Estimates for ideal, clean interfaces

cubic Mo3Si(110)/cubic AgSbF6(110) interface | ML-estimated r2SCAN+rVV10 (remark: this method failed a lab check: work of separation) | work of separation: 3.2 J/m²
NaCl-type PaAs(100)/face-centered cubic Th(111) interface | ML-estimated r2SCAN+rVV10 | work of separation: 2.1 J/m²
P63/mmc Tm(10-11) on P6/mmm SrPd5(10-10) | ML-estimated r2SCAN+rVV10 | work of separation: 4.4 J/m²
Pm-3m NbRh3(111) on Pm-3m ScRh3(100) | ML-estimated r2SCAN+rVV10 | work of separation: 4.6 J/m²